# Properties predicted by machine learning for possibly hypothetical materials (not first-principles results)

amorphous C81B12H7 at 3.199 g/cm³ was studied in ML-r2SCAN+rVV10 (remark: a learned potential made the glass), where its Young's modulus (Y) equals 703 GPa.

Within ML-DFT (r2SCAN), copper(I) antimonide (Cu3Sb) (I-4) (remark: without LO-TO splitting) is found to have a top zone-centre optical mode of 213 cm⁻¹.